These calculated values have been blurred a little, so none is exact

{"compound": "HfO2", "space_group": "P21/c", "system": "N migration by the interstitial mechanism, monoclinic, charge -3", "method": "approximate HSE06", "remark": "The r2SCAN search in 96 sites also met a path whose top is at only about 1.3 eV", "activation energy for migration (within the (1 0 0) plane) [eV]": 2.21}